Surrogate-model predictions for real and hypothetical materials (not first-principles results)

Q: What does ML-DFT (r2SCAN) give for amorphous Ti73Zr27 oxide (remark: a learned potential made the glass)?
A: The ε_s is 29.

Q: What does ML-DFT (r2SCAN) give for amorphous La47Lu27Hf17Zr9 oxide (remark: a learned potential made the glass)?
A: The ε_s is 22.

Q: What does ML-DFT (r2SCAN) give for amorphous Si0.44B0.24Ca0.17Al0.15OxNy (N/(N+O) = 0.39) (remark: a learned potential made the glass)?
A: The ε_s is 8.

Q: What does ML-DFT (r2SCAN) give for amorphous Zr0.41Ti0.28Ta0.16Nb0.15O2.155 (remark: a learned potential made the glass)?
A: The ε_s is 24.

Q: What does ML-DFT (r2SCAN) give for amorphous As26Se55Te9S10 (remark: a learned potential made the glass)?
A: The ε_s is 12.

Q: What does ML-DFT (r2SCAN) give for amorphous In0.55Sn0.25Zn0.2O1.525 (remark: a learned potential made the glass)?
A: The ε_s is 16.

Task: estimate the ML-DFT (r2SCAN) result for amorphous Ta0.79Ba0.12Ge0.09O2.275 (remark: a learned potential made the glass).
Answer: ε_s 17

Q: What does ML-DFT (r2SCAN) give for amorphous Zn53Zr24Co23 oxide (remark: a learned potential made the glass)?
A: The ε_s is 17.

Task: estimate the ML-DFT (r2SCAN) result for amorphous S65Sn23Ge12 oxide (remark: a learned potential made the glass).
Answer: ε_s 7.4

Task: estimate the ML-DFT (r2SCAN) result for amorphous Si94Hf6 oxynitride with 17% N (remark: a learned potential made the glass).
Answer: ε_s 5.0

Task: estimate the ML-DFT (r2SCAN) result for amorphous Sn0.75Zr0.18Ga0.07O1.965 (remark: a learned potential made the glass).
Answer: ε_s 16

Q: What does ML-DFT (r2SCAN) give for amorphous Hf0.7Nb0.15Sc0.12W0.03O2.045 (remark: a learned potential made the glass)?
A: The ε_s is 20.

Q: What does ML-DFT (r2SCAN) give for amorphous Bi33Te34S33 (remark: a learned potential made the glass)?
A: The ε_s is 33.

Task: estimate the ML-DFT (r2SCAN) result for amorphous Se52Zn48 oxide (remark: a learned potential made the glass).
Answer: ε_s 10

Q: What does ML-DFT (r2SCAN) give for amorphous Si0.81Al0.08Mg0.06B0.05O1.875 (remark: a learned potential made the glass)?
A: The ε_s is 4.2.

Task: estimate the ML-DFT (r2SCAN) result for amorphous La0.92Zr0.08OxNy (N/(N+O) = 0.41) (remark: a learned potential made the glass).
Answer: ε_s 28